Machine-learning estimates, not calculations

According to ML-r2SCAN+rVV10, P-4m2 InGaP2(001) [zincblende (100)] on Cmcm Sr3Sn2O7(100) has a work of separation of 1.14 J/m².
According to ML-r2SCAN+rVV10, P-3m1 Ta2C(10-10) on P41212 TeO2(100) (remark: this method failed a lab check: work of separation) has a work of separation of 4.42 J/m².
According to ML-r2SCAN+rVV10, F-43m BP(110) on P-3m1 CaI2(0001) has a work of separation of 0.2 J/m².
According to ML-r2SCAN+rVV10, Na2O (111) [Fm-3m] grown on GeS2 (001) [P21/c] has a work of separation of 0.31 J/m².